Estimates, from a fitted model

# ML-estimated band-gap energy [eV]; ML-estimated volume per atom [Å³]; ML-estimated melting point [K]
Li₀.₈Ag₀.₂TaS₅Ge | 1.8 21 1154
Li₁.₉₂Ag₀.₀₈S | 3.8 15.9 1366
Ca2 Cd1 O6 S1 (P1̄, no. 2) | 5.0 13.2 1580
SrCu₀.₁Ag₁.₉GeS₄ (I4̄2m, no. 121) | 1.8 22 1180
Ag4PbSe3 | 0.61 23 1017
Ba₀.₉₉Ca₀.₀₁WO₄ | 4.9 16.5 1703
As3 I1 O4 | 3.0 19.1 715
Bi1 Ge1 Li1 O6 Ru1 | 1.6 12.0 1256
Tl₂InGa₀.₉₂Al₀.₀₈Te₄ | 0.9 31 987
Gd2 Hf3 Se9 | 0.9 25 1724
Pd3Bi(PO4)3 | 1.9 13.3 1172
Ge₀.₉₅Sn₀.₀₅O₂ | 4.5 11.3 1374
Nd1 O12 P3 Sr3 | 7.0 13.3 1731
ordered Cd₀.₅Zn₀.₅GeO₂ (Pna2₁, no. 33) | 2.8 15.0 1091
Bi₀.₄₆Sb₁.₅₄Se₂.₆₅S₀.₃₅ | 1.0 27 864
Na3P0.4Sb0.6SSe3 | 2.2 25 841